Surrogate-model predictions

At the ML-HSE06 level, one Re atom in place of a host Cd atom with interstitial N as its nearest neighbour in zinc-blende CdTe (F-43m) shows a binding energy with the Fermi level at the valence band's top of 0.03 eV.
According to ML-estimated HSE06, aluminum at a titanium site next to manganese substituting for titanium in rutile TiO2 has a binding energy (positive if they attract) (Fermi level at mid-gap) of 0.09 eV.
According to estimated HSE06, Ga occupying one Ge site with Mg occupying one Ge site as its nearest neighbour in rutile GeO2 (P42/mnm) (remark: shallow levels aren't counted) has a thermodynamic charge transition level (0/-1) from the valence band of 0.68 eV.
At the ML-HSE06 level, an extra, interstitial iron atom beside copper substituting for tin in rutile SnO2 shows an association energy for Cu_Sn(0) + Fe_i(+2) → Cu_Sn–Fe_i(+2) of 2.49 eV.
According to ML-predicted HSE06, C on Al's site next to interstitial Cu in corundum (Al2O3) has a fixed-charge binding energy (q = +3) of 0.57 eV.
According to estimated HSE06, Cd on In's site next to interstitial Li in zinc-blende InP (F-43m) has a complex binding energy, Cd_In(-1) + Li_i(+1) → Cd_In–Li_i(0) of 0.43 eV.
According to ML-HSE06, Ag occupying one La site directly beside substitutional Si on the La site in rhombohedral LaAlO3 (remark: shallow levels aren't counted) has a ε(-1/-3) − E_V of 4.84 eV.
At the estimated HSE06 level, a vacant N site next to a N vacancy in β-Si3N4 shows a reaction energy gain for v_N(-2) + v_N(-1) → v_N–v_N(-3) of 0.6 eV.
At the estimated HSE06 level, a single Mn atom replacing Zn and the Zn_Ga substitutional defect side by side in InGaZnO4 (P2/m) (an ordered alloy) shows a binding energy when E_F lies at the valence band's top of 0.47 eV.
According to ML-HSE06, Ga atom at an interstitial site with charge -1 in HfZrO4 (Pc) (ordered ferroelectric) has a diffusion barrier of 1.13 eV.
At the surrogate HSE06 level, Zn(i) carrying total charge +2 in C (Fd-3m) (diamond-cubic) shows an energy barrier for diffusion (excluding formation) of 1.34 eV.
According to ML-predicted HSE06, a single C atom replacing W adjacent to As substituting for S in 2H-WS2 (P63/mmc) has a complex binding energy, As_S(-1) + C_W(-1) → As_S–C_W(-2) of -0.02 eV.
According to ML-estimated r2SCAN, vacancy-mediated Be diffusion in TiN (Fm-3m) (rock-salt, on N's site, paired with a vacancy of N) has a migration barrier of 3.68 eV.
At the ML-predicted HSE06 level, a Ge_W substitution beside Al replacing a W atom in 2H-WSe2 (remark: shallow levels aren't counted) shows a thermodynamic charge transition level (0/-1) from the valence band of 0.24 eV.
According to ML-HSE06, Mg on Hf's site next to Re on Hf's site in polar orthorhombic HfO2 (remark: shallow levels aren't counted) has a (0/-1) level measured from the valence band maximum of 3.07 eV.
At the ML-HSE06 level, Cl substituting for O paired with the In-on-Zr substitution at nearest-neighbour distance in monoclinic ZrO2 (P21/c) shows a binding energy (positive if they attract) (Cl_O(+1) + In_Zr(-1) → Cl_O–In_Zr(0)) of 0.88 eV.
According to ML-predicted r2SCAN, Si on Zn moving with a neighbouring V_Zn in charge state -2 in ZnS (F-43m) (zinc-blende) has a diffusion barrier of 1.79 eV.
At the ML-estimated HSE06 level, an extra, interstitial Cu atom next to a N_i interstitial in silicon shows a binding energy (positive if they attract) (Cu_i(+1) + N_i(-1) → Cu_i–N_i(0)) of 1.48 eV.
According to surrogate HSE06, a nearest-neighbor pair of a Ti atom occupying a Si site and a Mg_Si substitution in ZrSiO4 (I41/amd) has a binding energy in the neutral charge state of 0.41 eV.
At the estimated HSE06 level, a nearest-neighbor pair of Lu in place of one B atom and substitutional Cl on the N sublattice in BN (F-43m) (remark: shallow levels aren't counted) shows a ε(+1/0) measured down from the conduction band edge of 1.01 eV.
At the estimated HSE06 level, P occupying one N site adjacent to In substituting for Al in wurtzite AlN (P63mc) shows a binding energy (positive if they attract) (Fermi level at the conduction band's bottom) of -0.05 eV.
According to ML-estimated HSE06, the first-neighbour pair formed by Li at an interstitial site and the N monovacancy in wurtzite GaN (remark: shallow levels aren't counted) has a +2/+1 charge-state transition energy above the VBM of 2.38 eV.
According to surrogate HSE06, Lu on the Ca site paired with Na in place of one Ca atom in fluorite CaF2 (remark: shallow levels aren't counted) has a 0/-2 level relative to the VBM of 9.29 eV.
At the estimated HSE06 level, As at a site normally held by O with C substituting for La as its nearest neighbour in hexagonal La2O3 (P-3m1) shows a complex binding energy, As_O(+3) + C_La(+1) → As_O–C_La(+4) of 2.46 eV.